Output of a DFT surrogate (not simulated directly):

TiO2 in P4_2/mnm, neutral O vacancy (V_O), O-rich limit
functional: ML-HSE06
formation energy: 5.20 eV

BaZrN2 in Fd-3m, neutral N vacancy (V_N), N-rich limit
functional: ML-r2SCAN
formation energy: 2.58 eV

Al7Cu4SbSe11 in R3m, neutral Sb vacancy, Sb-rich
functional: ML-r2SCAN
formation energy: 0.66 eV

FeSiPbO4 in C2/c, neutral Pb vacancy, Pb-rich
functional: ML-r2SCAN
formation energy: 2.13 eV

Rb3BiTe3 in P213, neutral Te vacancy, Te-rich
functional: ML-r²SCAN+rVV10
formation energy: 2.06 eV

MgAg3In3 in R-3m, neutral Ag vacancy (V_Ag), Ag-rich limit
functional: ML-r2SCAN
formation energy: 0.31 eV

Ca2AlZnGa2Ni2Pd2 in Fdd2, neutral Ca vacancy, Ca-rich
functional: ML-r2SCAN
formation energy: 3.01 eV

K3CoV2O8 in P2_1/m, neutral O vacancy (Vac_O), O-rich limit
functional: ML-r2SCAN
formation energy: 2.74 eV

Sc12Pt6Sn in Im-3, neutral Sn vacancy (V_Sn), Sn-rich limit
functional: ML-r2SCAN
formation energy: 3.60 eV

ordered MgTe0.2Se0.8 in I-4m2, neutral Mg vacancy (V_Mg), Mg-rich limit
functional: ML-r2SCAN
formation energy: 4.39 eV

BaRh2Sb2 in C2/c, neutral Rh vacancy (V_Rh), Rh-rich limit
functional: ML-r2SCAN
formation energy: 0.97 eV

Nb4AuAl in Cmmm, neutral Nb vacancy, Nb-rich
functional: ML-r2SCAN
formation energy: 2.20 eV

Hf2ScCu8Ru10Rh in P3m1, neutral Sc vacancy, Sc-rich
functional: ML-r2SCAN
formation energy: 3.85 eV

Y5Hg3 in P6_3/mcm, neutral Hg vacancy (V_Hg), Hg-rich limit
functional: ML-r²SCAN+rVV10
formation energy: 2.04 eV

FeGa2 in I4/mcm, neutral Fe vacancy (V_Fe), Fe-rich limit
functional: ML-r2SCAN
formation energy: 1.06 eV

YNaTe2 in P4/nmm, neutral Na vacancy (V_Na), Na-rich limit
functional: ML-r²SCAN+rVV10
formation energy: 2.46 eV